Output of a DFT surrogate for materials that may not exist (not simulated directly).

According to ML-r2SCAN+rVV10, monoclinic Cd3SeO10Te2 (P21, no. 4) has a hole density-of-states effective mass of 8 m0.
At the ML-r2SCAN level, monoclinic AlTeO4 (Pc, no. 7) shows a hole density-of-states effective mass of 6 m0.
According to ML-r2SCAN, monoclinic W4Cu4Zn2O11Cl4 (C2/c, no. 15) has a hole density-of-states effective mass of 4 m0.
According to ML-r2SCAN, tetragonal TlNaS2 (I-42d, no. 122) has a hole density-of-states effective mass of 1.8 m0.
At the ML-r2SCAN+rVV10 level, triclinic SnSe3O (P1, no. 1) shows a hole density-of-states effective mass of 1.8 m0.
According to ML-r2SCAN, CaAl2TiO6 (C2/c) has a hole density-of-states effective mass of 6 m0.
At the ML-r2SCAN+rVV10 level, monoclinic C5H8N2 (P21/c, no. 14) shows a hole density-of-states effective mass of 8 m0.
At the ML-r2SCAN level, triclinic Pu3SrCs2Se12 (P-1, no. 2) shows a hole density-of-states effective mass of 3.3 m0.
According to ML-r2SCAN+rVV10, monoclinic C3H6N10O2 (Pc, no. 7) has a hole density-of-states effective mass of 9 m0.
According to ML-r2SCAN+rVV10, monoclinic CeY2Cs2S6 (C2/m, no. 12) has a hole density-of-states effective mass of 3.4 m0.
At the ML-r2SCAN+rVV10 level, orthorhombic InGeSiAs (Pmn21, no. 31) shows a hole density-of-states effective mass of 0.5 m0.
At the ML-r2SCAN+rVV10 level, monoclinic SnK2Br6 shows a hole density-of-states effective mass of 6 m0.
According to ML-r2SCAN, Ac3Pr2Gd3H24 (P-43n) has a hole density-of-states effective mass of 1.6 m0.
At the ML-r2SCAN+rVV10 level, orthorhombic Mg3K2I8 (Pbcm, no. 57) shows a hole density-of-states effective mass of 3.2 m0.
According to ML-r2SCAN+rVV10, trigonal Cs3Sb2Br3Cl6 (P-3m1, no. 164) has a hole density-of-states effective mass of 1.4 m0.
At the ML-r2SCAN+U level, CaFeV(TaO4)2F2 (P1) shows a hole density-of-states effective mass of 15 m0.
According to ML-r2SCAN, triclinic Np3Ca4Na7TeO18 (P-1, no. 2) has a hole density-of-states effective mass of 12 m0.
According to ML-r2SCAN, monoclinic ThCaNa2O4 (Pm, no. 6) has a hole density-of-states effective mass of 5 m0.
At the ML-r2SCAN level, rhombohedral NbRbO3 (R-3, no. 148) shows a hole density-of-states effective mass of 13 m0.
At the ML-r2SCAN+U level, triclinic Pu2CuAgO8 (P-1, no. 2) shows a hole density-of-states effective mass of 3.8 m0.
At the ML-r2SCAN+rVV10 level, orthorhombic C8H6AgF6N4P (Fdd2, no. 43) shows a hole density-of-states effective mass of 9 m0.
According to ML-r2SCAN+rVV10, monoclinic FeScCl6 (C2, no. 5) has a hole density-of-states effective mass of 5 m0.
According to ML-r2SCAN, rhombohedral Pu3LaNa4S8 (R-3m, no. 166) has a hole density-of-states effective mass of 9 m0.
According to ML-r2SCAN+rVV10, rhombohedral InSiPS (R3m, no. 160) has a hole density-of-states effective mass of 1.2 m0.